- amorphous Al2O3 covered by HfTi: ML-r²SCAN (remark: a learned potential made the glass; this method failed a lab check) effective work function 3.68 eV
- crystalline HfMoC2 on amorphous HfO2: ML-r²SCAN (remark: a learned potential made the glass; this method failed a lab check) effective work function 4.15 eV